Output of a DFT surrogate for known or invented materials (not first-principles results)

## NaB$_{12}$H$_{12}$ (space group Pm)
ML-r²SCAN shifted to the HSE06 gap results
direct optical absorption coefficient α at λ = 589 nm: 0 per μm